Approximate values from a learned model for known or invented materials (not calculations)

ML-DFT (r2SCAN) run on Ru2ZrSi (Cmcm) finished: compression modulus = 220 GPa
ML-DFT (r2SCAN) run on La2HfSi2Sn4Bi (P-4m2) finished: compression modulus = 66 GPa
ML-DFT (r2SCAN) run on BaNa2SrP2 (P-1) finished: compression modulus = 36 GPa
ML-r2SCAN+rVV10 run on Ba8Mg3Sn (R-3m) finished: compression modulus = 13 GPa
ML-r2SCAN+rVV10 run on TlPbSnBr5 (C2/c) finished: compression modulus = 16 GPa
ML-DFT (r2SCAN) run on KCu3S2 (P-3m1) finished: compression modulus = 20 GPa
ML-DFT-PBEsol run on Ti2ZnN (R-3m) finished: compression modulus = 157 GPa
ML-DFT (r2SCAN) run on Al9ZnFeTe3 (P-1) finished: compression modulus = 46 GPa
ML-DFT-PBEsol run on BiRuSe (P213) finished: compression modulus = 121 GPa
ML-DFT (r2SCAN) run on BaCaIn3CuPd (C2/m) finished: compression modulus = 48 GPa
ML-DFT (r2SCAN) run on SrPtAg (P-6m2) finished: compression modulus = 69 GPa
ML-r2SCAN+rVV10 run on Co2Ni3Pd10N10 (P-1) finished: compression modulus = 199 GPa
ML-DFT (r2SCAN) run on Pd2Ag6Au3 (P-1) finished: compression modulus = 127 GPa
ML-DFT (r2SCAN) run on GaPO4 (P3121) finished: compression modulus = 39 GPa
ML-r2SCAN+rVV10 run on B2SnS4 (Pccn) finished: compression modulus = 39 GPa
ML-r2SCAN+rVV10 run on C11H16N2O2S (P-1) finished: compression modulus = 12 GPa